Neural-network predictions:

We ran ML-r2SCAN on Ni₃FeZn₄ (space group No. 139) and found that its ρ(300 K) is 11.1 μΩ cm.
When Ti₆In₂GaN₃ (space group No. 194) is calculated with ML-PBEsol, the ρ(300 K) is 35.5 μΩ cm.
We ran ML-r2SCAN on Co₃Si (space group No. 59) and found that its ρ(300 K) is 21.0 μΩ cm.
When GaZr₃N₂ (space group No. 194) is calculated with ML-r2SCAN, the ρ(300 K) is 77 μΩ cm.
We ran ML-PBEsol+SOC on Zr₃Te (space group No. 11) and found that its ρ(300 K) is 99 μΩ cm.
When ZnCu4Bi (space group F-43m) is calculated with ML-r2SCAN, the ρ(300 K) is 16.6 μΩ cm.
We ran ML-PBEsol on GdNiAl (space group No. 189) and found that its ρ(300 K) is 50 μΩ cm.
When ScTiN₂ (space group No. 123) is calculated with ML-PBEsol+SOC, the ρ(300 K) is 14.1 μΩ cm.